A fitted model's guesses for possibly hypothetical materials (not first-principles results)

When a PrOI(001) (P4/nmm)/La<sub>2</sub>SiO<sub>5</sub>(010) (P2<sub>1</sub>/c) junction is calculated with ML-r²SCAN+rVV10 (remark: this method failed a lab check), the work of separation per unit area is 0.28 J/m^2.
We ran ML-r²SCAN+rVV10 on a BaTiSi<sub>3</sub>O<sub>9</sub>(0001) (P-6c2)/HfO<sub>2</sub>(110) (Pca2<sub>1</sub>) junction (remark: this method failed a lab check) and found that its work of separation per unit area is 2.51 J/m^2.
When a SnO(001) (P4/nmm)/ZrO<sub>2</sub>(100) (Pca2<sub>1</sub>) junction is calculated with ML-r²SCAN+rVV10 (remark: this method failed a lab check), the work of separation per unit area is 0.51 J/m^2.
When a Sr(10-10) (P6<sub>3</sub>/mmc)/Ca<sub>2</sub>Si(001) (Pnma) junction is calculated with ML-r²SCAN+rVV10 (remark: this method failed a lab check), the work of separation per unit area is 0.93 J/m^2.
When Fm-3m Cu(110) on P-1 SrGe2O5(10-1) is calculated with ML-r²SCAN+rVV10 (remark: this method failed a lab check), the work of separation per unit area is 1.41 J/m^2.
When a LaTe(100) (Fm-3m)/Tm<sub>2</sub>O<sub>2</sub>S(0001) (P-3m1) junction is calculated with ML-r²SCAN+rVV10 (remark: this method failed a lab check), the work of separation per unit area is 0.62 J/m^2.
When a PtSb(10-10) (P6<sub>3</sub>/mmc)/PbTiO<sub>3</sub>(100) (P4mm) junction is calculated with ML-r²SCAN+rVV10 (remark: this method failed a lab check), the work of separation per unit area is 0.44 J/m^2.
When Pnma PdGe(011) on P21/c MoO2(010) is calculated with ML-r²SCAN+rVV10 (remark: this method failed a lab check), the work of separation per unit area is 1.02 J/m^2.
We ran ML-r²SCAN+rVV10 on R-3m Pt3Te4(0001) on C2/c SnNb2O6(100) (remark: this method failed a lab check) and found that its work of separation per unit area is 0.30 J/m^2.
We ran ML-r²SCAN+rVV10 on a Ga<sub>3</sub>PO<sub>7</sub>(11-20) (R3m)/AuSn(10-10) (P6<sub>3</sub>/mmc) junction (remark: this method failed a lab check) and found that its work of separation per unit area is 1.39 J/m^2.
When a Ti<sub>2</sub>AlN(0001) (P6<sub>3</sub>/mmc)/ZnO<sub>2</sub>H<sub>2</sub>(001) (P2<sub>1</sub>2<sub>1</sub>2<sub>1</sub>) junction is calculated with ML-r²SCAN+rVV10 (remark: this method failed a lab check), the work of separation per unit area is 3.17 J/m^2.
We ran ML-r²SCAN+rVV10 on a PtAl(110) (P2<sub>1</sub>3)/BaSnO<sub>3</sub>(110) (Pm-3m) junction (remark: this method failed a lab check) and found that its work of separation per unit area is 2.45 J/m^2.
We ran ML-r²SCAN+rVV10 on an InSe(0001) (R3m)/ZnO(0001)A (P6<sub>3</sub>mc) junction (remark: this method failed a lab check) and found that its work of separation per unit area is 0.68 J/m^2.
We ran ML-r²SCAN+rVV10 on a Bi<sub>2</sub>O<sub>2</sub>Se(103) (I4/mmm)/HfZrO<sub>4</sub>(001) (P2<sub>1</sub>) [ferroelectric hafnia (100)] junction (remark: this method failed a lab check) and found that its work of separation per unit area is 1.11 J/m^2.
When a ScSb(100) (Fm-3m)/KAlF<sub>4</sub>(001) (P4/mbm) junction is calculated with ML-r²SCAN+rVV10 (remark: this method failed a lab check), the work of separation per unit area is 0.16 J/m^2.
When a MgNb<sub>2</sub>O<sub>6</sub>(010) (Pbcn)/InGaSb<sub>2</sub>(100) (P-4m2) [zincblende (110)] junction is calculated with ML-r²SCAN+rVV10 (remark: this method failed a lab check), the work of separation per unit area is 0.44 J/m^2.
When Fm-3m LiBr(100) on Fm-3m BaSe(100) is calculated with ML-r²SCAN+rVV10 (remark: this method failed a lab check), the work of separation per unit area is 0.40 J/m^2.
When I-42d CuPN2(110) on Fm-3m PbS(110) is calculated with ML-r²SCAN+rVV10 (remark: this method failed a lab check), the work of separation per unit area is 0.93 J/m^2.
We ran ML-r²SCAN+rVV10 on a CdSe(100) (F-43m)/NaTmS<sub>2</sub>(10-14) (R-3m) junction (remark: this method failed a lab check) and found that its work of separation per unit area is 0.61 J/m^2.
We ran ML-r²SCAN+rVV10 on a PbSe(110) (Fm-3m)/YFeO<sub>3</sub>(100) (Pnma) junction (remark: this method failed a lab check) and found that its work of separation per unit area is 0.72 J/m^2.
We ran ML-r²SCAN+rVV10 on a Ge<sub>4</sub>As<sub>2</sub>Te<sub>7</sub>(0001) (R-3m)/ZrO<sub>2</sub>(001) (P4<sub>2</sub>/nmc) junction (remark: this method failed a lab check) and found that its work of separation per unit area is 0.30 J/m^2.
When a MgS(100) (Fm-3m)/AlTaO<sub>4</sub>(010) (Pbcn) junction is calculated with ML-r²SCAN+rVV10 (remark: this method failed a lab check), the work of separation per unit area is 1.10 J/m^2.
We ran ML-r²SCAN+rVV10 on Pm-3m ScPt3(100) on C2221 BaNb2O6(001), fit 2 (remark: this method failed a lab check) and found that its work of separation per unit area is 1.68 J/m^2.
We ran ML-r²SCAN+rVV10 on Pmmn Cu3Al(100) on Pm-3m HoTl(111) (remark: this method failed a lab check) and found that its work of separation per unit area is 2.31 J/m^2.
When a Ni<sub>3</sub>S<sub>2</sub>(10-11) (R32)/MgSb<sub>2</sub>O<sub>6</sub>(100) (P4<sub>2</sub>/mnm) junction is calculated with ML-r²SCAN+rVV10 (remark: this method failed a lab check), the work of separation per unit area is 0.89 J/m^2.
We ran ML-r²SCAN+rVV10 on an Er(10-11) (P6<sub>3</sub>/mmc)/Y<sub>3</sub>TaO<sub>7</sub>(110) (C222<sub>1</sub>) junction (remark: this method failed a lab check) and found that its work of separation per unit area is 2.23 J/m^2.
When P21/c MoO2(10-1) on P63mc ZnO(0001)A is calculated with ML-r²SCAN+rVV10 (remark: this method failed a lab check), the work of separation per unit area is 1.91 J/m^2.
We ran ML-r²SCAN+rVV10 on a CsHgF<sub>3</sub>(110) (Pm-3m)/Cu(110) (Fm-3m) junction, coincidence cell 3 (remark: this method failed a lab check) and found that its work of separation per unit area is 1.56 J/m^2.
When P63/mmc Nb2GaC(0001) on R-3 ZnTiO3(0001) is calculated with ML-r²SCAN+rVV10 (remark: this method failed a lab check), the work of separation per unit area is 2.25 J/m^2.
When a CaPtF<sub>6</sub>(11-20) (R-3)/InSe(0001) (P-6m2) junction is calculated with ML-r²SCAN+rVV10 (remark: this method failed a lab check), the work of separation per unit area is 0.19 J/m^2.
When a Ge<sub>4</sub>As<sub>2</sub>Te<sub>7</sub>(0001) (R-3m)/PbS(100) (Fm-3m) junction is calculated with ML-r²SCAN+rVV10 (remark: this method failed a lab check), the work of separation per unit area is 0.38 J/m^2.
We ran ML-r²SCAN+rVV10 on a PtIn<sub>2</sub>(110) (Fm-3m)/InAs(110) (F-43m) junction (remark: this method failed a lab check) and found that its work of separation per unit area is 1.30 J/m^2.